Neural-network predictions for possibly hypothetical materials:

At the ML-r²SCAN+U and HSE06 level, VTiCrO<sub>6</sub> [Pc] shows an optical dielectric constant of 7.0.
At the ML-HSE06 hybrid DFT level, CrBaF<sub>5</sub> [P2<sub>1</sub>2<sub>1</sub>2<sub>1</sub>] shows an optical dielectric constant of 2.4.
At the ML-HSE06 hybrid DFT level, V<sub>2</sub>MgO<sub>2</sub>F<sub>8</sub> [C2/m] shows an optical dielectric constant of 2.2.
According to ML-PBE0, Ta<sub>2</sub>CaO<sub>4</sub> [Pbcm] has an optical dielectric constant of 6.9.
At the ML-r²SCAN and r²SCAN+rVV10 level, AlIn<sub>2</sub>BiS<sub>6</sub> [Cc] shows an optical dielectric constant of 6.5.
According to ML-HSE06 hybrid DFT, CaZnTe2 [P3121] has an optical dielectric constant of 7.1.
At the ML-r2SCAN meta-GGA level, Al2B4P3N3 [Pm] shows an optical dielectric constant of 6.4.
At the ML-r²SCAN and r²SCAN+rVV10 level, HgMoSe2 [P-6m2] shows an optical dielectric constant of 14.
According to ML-HSE06, on the structure from r²SCAN+rVV10, MnLiSeO [C2/c] has an ion-clamped dielectric constant from the HSE06 hybrid functional of 7.5.
According to ML-HSE06, on the structure from r²SCAN+U, Co<sub>2</sub>BaCl<sub>3</sub>F<sub>3</sub> [P1] has an optical dielectric constant of 2.8.
According to ML-r2SCAN meta-GGA, Ga<sub>3</sub>In<sub>3</sub>Sc<sub>2</sub>O<sub>12</sub> [R-3] has an optical dielectric constant of 4.1.
At the ML-r2SCAN meta-GGA level, Ti<sub>2</sub>GaLiO<sub>6</sub> [Cm] shows a high-frequency dielectric constant ε<sub>∞</sub> (r2SCAN) of 4.7.
According to ML-r²SCAN and r²SCAN+rVV10, Sc<sub>2</sub>Te<sub>2</sub>Se [C2/m] has an optical dielectric constant of 10.
According to ML-r²SCAN+U and HSE06, MnZnGeO<sub>4</sub> [P4<sub>3</sub>22] has an optical dielectric constant of 3.8.
According to ML-r2SCAN meta-GGA, ReYRb<sub>2</sub>N<sub>4</sub> [Pc] has a high-frequency dielectric constant ε<sub>∞</sub> (r2SCAN) of 4.4.
At the ML-HSE06 hybrid DFT level, CaInYO<sub>4</sub> [Cmcm] shows an optical dielectric constant of 3.6.
According to ML-r2SCAN meta-GGA, Sr<sub>2</sub>Na<sub>4</sub>Ge<sub>2</sub>Se<sub>7</sub>O [I-42m] has a high-frequency dielectric constant ε<sub>∞</sub> (r2SCAN) of 4.6.
According to ML-HSEsol, NbTiBi<sub>2</sub>LaO<sub>9</sub> [P2<sub>1</sub>] has an optical dielectric constant of 5.3.
At the ML-r2SCAN meta-GGA level, VBO<sub>4</sub> [I-4] shows a high-frequency dielectric constant ε<sub>∞</sub> (r2SCAN) of 3.4.
At the ML-HSE06 hybrid DFT level, RhAg<sub>2</sub>AlO<sub>4</sub> [R-3m] shows an optical dielectric constant of 6.1.
At the ML-HSE06 hybrid DFT level, caesium tantalate [Pm-3m] shows an optical dielectric constant of 4.9.
At the ML-HSE06, on the structure from r²SCAN+rVV10 level, Ti<sub>3</sub>Tl<sub>4</sub>O<sub>12</sub> [Aea2] shows an ion-clamped dielectric constant from the HSE06 hybrid functional of 6.1.
At the ML-r²SCAN and r²SCAN+rVV10 level, Tl<sub>3</sub>NaS<sub>2</sub> [Pmc2<sub>1</sub>] shows an optical dielectric constant of 9.
According to ML-HSE06 hybrid DFT, La3Mo14O30 [P1] has an optical dielectric constant of 6.4.